Task: estimate the ML-r2SCAN meta-GGA result for Mg24Al7Ag [Imm2].
Answer: net magnetic moment μ 0.000 Bohr magnetons per atom